largely disordered Ca$_{3}$Ni in contact with a-SiO$_{2}$ | ML-DFT-r2SCAN (remark: a learned potential made the glass) | work of adhesion W$_{ad}$ for rigid separation 3.16 J m-2
Y–Si–Ti–O glass (28.6 at.% Y, 6.9 at.% Si, 2.7 at.% Ti and 61.9 at.% O) | ML-DFT-r2SCAN (remark: a learned potential made the glass) | predicted energy gap including band tails 3.71 eV
RbYTi$_{2}$O$_{6}$ (space group C2/c) | ML-DFT-r2SCAN | electron band mass 5.8 m_0
Zr$_{2}$Si on F-terminated diamond (111) | ML-r²SCAN with HSE06 band edges (remark: this method failed a lab check) | Schottky barrier Φ$_{n}$ 0.45 eV
Si–W–Ca–O glass (19.7 at.% Si, 8.3 at.% W, 3.8 at.% Ca and 68.2 at.% O) | ML-DFT-r2SCAN (remark: a learned potential made the glass) | static relative permittivity 6.02
(100)-oriented PtAuGe$_{3}$ surface (space group C2/m) | ML-DFT-PBEsol | surface energy γ 0.77 J m-2
amorphous Y59Si34Mg7 oxide | ML-DFT-r2SCAN (remark: a learned potential made the glass) | static relative permittivity 13.0
amorphous Sb12Ge12S76 | ML-DFT-r2SCAN (remark: a learned potential made the glass) | static relative permittivity 8.4
GaAs/ZnS$_{1-x}$Se$_{x}$ (x = 0.75) on a (001) GaAs substrate | ML-HSE06 + spin-orbit coupling (remark: this method failed a lab check) | barrier height for holes going from the first layer to the second layer 0.98 eV
Li$_{2}$BeGeTe$_{4}$ (space group I$\bar{4}$2m), neutral vacancy on the tellurium sublattice (VTe), Te-rich | ML-DFT-r2SCAN | defect formation energy 1.64 eV
Cu3HgMnSbS6 (space group C2) | ML-r²SCANh | predicted energy gap 0.94 eV
Ca$_{2}$AuIn (space group Cmcm) | ML-DFT-r2SCAN | predicted energy gap 0.00 eV
amorphous Ge19Ga23Te58 | ML-r²SCAN+rVV10 (remark: a learned potential made the glass) | density ρ 5.34 g/cm³
Pt$_{3}$Al$_{4}$ (space group C2/m) | ML-DFT-r2SCAN | predicted energy gap 0.00 eV
F-43m LuNiSb(110) on Fd-3m Si(110), fit 2 | ML-r²SCAN+rVV10 (remark: this method failed a lab check) | ideal work of separation 2.25 J m-2
YSi$_{2}$ (001) (I4$_{1}$/amd) on SrTiO$_{3}$ (100) (Pm$\bar{3}$m) | ML-r²SCAN+rVV10 (remark: this method failed a lab check) | ideal work of separation 1.51 J m-2
Sn–P–O glass (22.9 at.% Sn, 8.9 at.% P and 68.2 at.% O) | ML-DFT-r2SCAN (remark: a learned potential made the glass) | static relative permittivity 11.2
Zn$_{2}$P$_{2}$S$_{6}$ (space group C2) | ML-r²SCAN+rVV10 | Tr(κ$_{L}$)/3 of the isotopically pure material at room temperature (BTE, r2SCAN functional) 1.42 W/m·K
Dy2Be2GeO7 (space group P-421m) | ML-DFT-r2SCAN | high-frequency dielectric constant 3.54
KMnP$_{3}$HO$_{10}$ (space group C222) | ML-r²SCAN+U | modulus of rigidity 30.4 GPa
SiO$_{2}$/HfO$_{2}$ (amorphous, oxide dipole layer with Mo/Y = 50/50) | ML-DFT-r2SCAN (remark: a learned potential made the glass; this method failed a lab check; the HfO2 is largely crystalline) | ΔV$_{th}$ -0.257 V
RhSi on 4H-SiC (0001) | ML-r²SCAN with HSE06 band edges (remark: this method failed a lab check) | Schottky barrier Φ$_{n}$ 1.62 eV
Tm$_{2}$NbCBi (space group P4/mmm) | ML-DFT-r2SCAN | plasma energy 3.35 eV
La2RhAl3 (space group P63/mmc), (20-21) surface | ML-DFT-r2SCAN | surface energy γ 1.14 J m-2
CsScPuBr$_{6}$ (space group P312) | ML-r²SCAN+U+rVV10 (remark: without LO-TO splitting) | top zone-centre optical mode 235 cm⁻¹
RbBi2HSe2O12 (space group Amm2) | ML-DFT-HSE06 | predicted energy gap 4.77 eV
Zn$_{3}$Se$_{2}$O (space group Cc) | ML-DFT-r2SCAN | electron band mass 0.145 m_0
Nb$_{3}$In$_{16}$Ru$_{9}$C$_{5}$ (space group R3m) | ML-DFT-r2SCAN | intrinsic resistivity at 300 K 64 μΩ·cm
ZrRu on ZnO (0001) | ML-DFT-r2SCAN | specific interfacial energy -1.57 J m-2
ordered In$_{0.125}$Al$_{0.875}$N (space group Cm), cobalt at the indium position (CoIn) | ML-DD-RSH-CAM (remark: further charges may be stable) | (0/-1) charge transition level above the VBM 2.60 eV
ordered Cs$_{0.5}$K$_{0.5}$CeThTe$_{6}$ (space group Cm) | ML-r²SCAN+rVV10 | predicted energy gap 0.00 eV
Li2MgGeO4 (space group I-42m), (001) surface | ML-r²SCAN+rVV10 | ionisation energy 5.63 eV